ML estimates

With ML-r2SCAN, we obtain for amorphous Al54As34La12 oxide (remark: a learned potential made the glass) an estimated gap with tail states of 3.8 eV.
Calculations on a (011)-oriented CsYW2O8 surface in P2/c, #13 with ML-r2SCAN yield a surface energy of 0.4 J/m².
With ML-r2SCAN+rVV10, we obtain for rhombohedral LaCuO3(10-14) on top of trigonal hafnium disulfide (0001) (remark: this method failed a lab check) a work of separation of 0.5 J/m².
Calculations on Sr3Ir4In4 in P3_1, #144 with ML-r2SCAN yield a shear modulus of 31 GPa.
Calculations on amorphous Zn88S8Al4 oxide with ML-r2SCAN+rVV10 (remark: a learned potential made the glass) yield a formation energy of -1.7 eV/atom.
With ML-r2SCAN, we obtain for Nd2Y4Cd7Ga2Cu6 in Cm, #8 a plasma frequency of 3.1 eV.
With ML-r2SCAN+rVV10 with HSE06 band edges, we obtain for the orthorhombic diniobium carbide (100)/hexagonal silicon nitride (10-10) interface (remark: this method failed a lab check) an electron barrier of 3.2 eV.
With ML-HSE06, we obtain for SiSrOx glass (Si:Sr = 62:38) (remark: a learned potential made the glass) an estimated gap with tail states of 5.4 eV.
Calculations on Ge–Si–Te–Se glass (25 at.% Ge, 15 at.% Si, 22 at.% Te and 38 at.% Se) with an ML model of a learned potential yield a density of 4.2 g/cm³.
With ML-r2SCAN with HSE06 band edges, we obtain for Te on Sb's site in TaRuSb in F-43m (remark: further charges may be stable) a transition level above valence band (+1/0) of 1.3 eV.
With ML-r2SCAN+rVV10 with HSE06 band edges, we obtain for the ruthenium(0001)–matlockite-type lanthanum oxybromide (001) interface an electron barrier of 1.5 eV.
Calculations on In3Te in P4/mmm with ML-r2SCAN yield a formation energy of -0.1 eV per atom.
Calculations on Ra2Sn3S8 in C2/m, #12 (carriers: electrons) with ML-HSE06 with spin-orbit coupling where it matters, over all directions yield a mean electron effective mass of 0.4 electron masses.
With ML-r2SCAN+rVV10, we obtain for potassium fluoride in Cmcm, #63 (remark: without LO-TO splitting) a highest zone-center phonon frequency of 221 cm⁻¹.
Calculations on BVTe4 in P3_121, #152 with ML-HSE06 yield an electronic permittivity of 13.
Calculations on V4CN3 in P4/mmm, #123 with ML-PBEsol yield a shear modulus of 213 GPa.
With ML-r2SCAN+rVV10, we obtain for C17H15NO2S in P-1, #2 a mean electron effective mass of 7 electron masses.
Calculations on β-In0.5Ga1.5O3/β-AlIn0.5Ga0.5O3 on β-Al0.25Ga1.75O3(010) with an ML model of a dielectric-dependent hybrid + spin-orbit coupling (remark: this method failed a lab check) yield an electron barrier from the first layer into the second of 0.5 eV.
With ML-HSE06 + spin-orbit coupling, we obtain for the interface of germanium with InAlAs (18.75% In), strained to GaAs (001) (remark: this method failed a lab check) an electron barrier from the first layer into the second of 0.1 eV.
With ML-r2SCAN, we obtain for Ti2O3F2 in C2 an electronic permittivity of 4.8.
Calculations on Zr-La-Ta-O-N glass (cation ratio Zr:La:Ta = 36:35:29, N/(N+O) = 0.27) with ML-r2SCAN+rVV10 (remark: a learned potential made the glass) yield a Young's modulus of 108 GPa.
With ML-r2SCAN+rVV10, we obtain for Ag21SnHgTe2Se4 in P4/mmm a formation energy of -0.1 eV per atom.
With ML-r2SCAN+rVV10, we obtain for K3LaAc2S6 in C2/m, #12 (300 K) an isotopically pure lattice thermal conductivity of 2.5 W/(m K).
With ML-rev-vdW-DF2, we obtain for BaCu3Te2Se10 in P2_12_12_1, #19 an estimated band gap of 0.0 eV.
Calculations on a (112)-oriented bismuth orthovanadate surface in I4_1/a, #88 with ML-r2SCAN+rVV10 yield an ionization potential of 7.2 eV.
With ML-r2SCAN, we obtain for Li19In8N7 in Fm-3m, #225 (remark: without LO-TO splitting) a highest zone-center phonon frequency of 732 cm⁻¹.
Calculations on Ga–As–Se glass (9 at.% Ga, 18 at.% As and 73 at.% Se) with ML-r2SCAN with HSE06's shift (remark: a learned potential made the glass; this method failed a lab check) yield an estimated Tauc gap of 1.4 eV.
Calculations on CoZn2Zr in Pmmn, #59 with ML-HSE06 yield an estimated band gap of 0.0 eV.
Calculations on Cs2AgScI6 in Fm-3m, #225 with ML-r2SCAN+rVV10 yield a hole mass of 0.7 m_e.
Calculations on a-SiO2/a-HfO2 (oxide layer: 75% Sr + 25% Ce) with ML-r2SCAN (remark: a learned potential made the glass; this method failed a lab check; the HfO2 is largely crystalline) yield a threshold shift of -0.91 V.
Calculations on Tl2NpGeSe4 in P2/m, #10 with ML-r2SCAN+rVV10 yield a mean electron effective mass of 5 electron masses.
Calculations on an AuSn contact on gallium phosphide (110) with ML-r2SCAN with HSE06 band edges (remark: this method failed a lab check) yield an electron barrier of 1.4 eV.